Values estimated by a neural network for known or invented materials (not simulated directly)

Eu3Am3Al6Cu2O21 [P1]; ML-HSE06; estimated bandgap 0.88 eV
La2SiO4I2 [P-1]; ML-GW (G0W0 from r2SCAN); estimated bandgap 5.82 eV
monoclinic Ba2LaO6W [P21/c, monoclinic]; ML-HSE06; estimated bandgap 0.99 eV
trigonal B2LaO11Y5 [P-31c, trigonal]; ML-HSE06; estimated bandgap 1.58 eV